Estimated by a model fitted to DFT

Task: estimate the ML-predicted r²SCAN+rVV10 result for Pnma Co2Si(100) on Fd-3m YNi2(110).
Answer: work of interfacial separation 4.59 J m⁻²

Q: What does ML-predicted r²SCAN+rVV10 give for the Pm-3m YPd3 (111)/Im-3m Mo (100) interface?
A: The work of interfacial separation is 3.51 J m⁻².

Q: What does ML-predicted r²SCAN+rVV10 give for the P6_3/mmc Ti2GaN (0001)/P-3m1 Ta2C (0001) interface?
A: The work of interfacial separation is 5.82 J m⁻².

Task: estimate the ML-predicted r²SCAN+rVV10 result for the Pm-3m RuAl (111)/F-43m InP (111)B interface (remark: this method failed a lab check: work of separation).
Answer: work of interfacial separation 4.76 J m⁻²

Q: What does ML-predicted r²SCAN+rVV10 give for the Fddd RuAl2 (001)/R-3m BaSiF6 (11-20) interface?
A: The work of interfacial separation is 0.46 J m⁻².

Q: What does ML-predicted r²SCAN+rVV10 give for the Fd-3m LaRu2 (100)/Amm2 BaTiO3 (100) interface (remark: this method failed a lab check: work of separation)?
A: The work of interfacial separation is 2.59 J m⁻².

Q: What does ML-predicted r²SCAN+rVV10 give for the C2/c Cu6Sn5 (001)/I4_1/amd YSi2 (001) interface?
A: The work of interfacial separation is 1.92 J m⁻².

Task: estimate the ML-predicted r²SCAN+rVV10 result for Cmce Ga(111) on P42/mnm CoGa3(100).
Answer: work of interfacial separation 2.01 J m⁻²

Q: What does ML-predicted r²SCAN+rVV10 give for the P6_3/mmc Co (0001)/Pm-3m TiRu (100) interface?
A: The work of interfacial separation is 4.76 J m⁻².

Task: estimate the ML-predicted r²SCAN+rVV10 result for the P6_3/mmc Tl (10-10)/R-3 ZnSnF6 (01-12) interface (remark: this method failed a lab check: work of separation).
Answer: work of interfacial separation 0.57 J m⁻²

Task: estimate the ML-predicted r²SCAN+rVV10 result for the I-42m Cu2HgSiTe4 (001)/Fm-3m KCl (100) interface.
Answer: work of interfacial separation 0.27 J m⁻²

Task: estimate the ML-predicted r²SCAN+rVV10 result for the P2_1/m Nb2Se3 (10-1)/P6_3/mmc V2GaC (0001) interface.
Answer: work of interfacial separation 2.52 J m⁻²